Zn<sub>2</sub>V<sub>3</sub>O<sub>8</sub> in P6<sub>3</sub>mc, #186
functional: ML-r2SCAN+U, with HSE06's ε∞
static ε<sub>r</sub>: 28.3

Si(001) contacted by LaIr<sub>5</sub>
functional: ML-r2SCAN
interfacial energy γ: -1.68 J m-2

SrW<sub>6</sub>S<sub>6</sub> in C2/c, #15
functional: ML-r2SCAN+rVV10
heat of formation: -0.79 eV/atom

Cd2PoSe in P-4m2
functional: ML-HSE06
ε<sub>∞</sub>: 7.83

SrO in Fm-3m, #225, N dopant on an O site (N<sub>O</sub>)
functional: ML-r2SCAN with HSE06 band edges
remark: further charges may be stable
E(0/-) - E<sub>VBM</sub>: 2.59 eV

melt-quenched amorphous Ga<sub>9</sub>Mn<sub>9</sub>Si<sub>20</sub>As<sub>39</sub>S<sub>23</sub> (at.%)
functional: ML-r2SCAN+D3
remark: a learned potential made the glass
E<sub>form</sub>: -0.33 eV/atom

a-W<sub>46</sub>Co<sub>45</sub>Zr<sub>9</sub> (at.%)
functional: ML-r2SCAN
remark: a learned potential made the glass
E<sub>form</sub>: 0.25 eV/atom

Au in Fm-3m, dilute Mn solute
functional: ML-r2SCAN
ΔH<sub>sol</sub> (elemental solute reference): -0.88 eV

(10-11)-oriented Th<sub>2</sub>Ni<sub>9</sub>Si surface in P3m1, #156
functional: ML-r2SCAN
E<sub>surf</sub>: 1.89 J m-2

CdSn<sub>2</sub>Sb<sub>2</sub> in R-3m, #166
functional: ML-r2SCAN+rVV10
plasma energy: 5.69 eV

Fm-3m Al(111) on P42/mbc SeO2(100)
functional: ML-r2SCAN+rVV10 with HSE06 band edges
remark: this method failed a lab check
Schottky barrier Φ<sub>n</sub>: 1.96 eV

Ni<sub>7</sub>N in Fm-3m, #225
functional: ML-r2SCAN
shear modulus of elasticity: 79 GPa